Calculated results with some random noise added

Within approximate HSE06, Mg at a Hf site next to substitutional Mg on the Hf sublattice in monoclinic HfO2 (remark: Mg_Hf–Mg_Hf(-4) may not be converged) is found to have a position of the -2/-4 level above the VBM of 1.92 eV.